- Ba15Ca5B12Br4O36 (Aea2): ML-DFT (r2SCAN) valence-band hole effective mass 6 m0
- W3C15As2O15 (P-1, triclinic): ML-r2SCAN+rVV10 valence-band hole effective mass 13 m0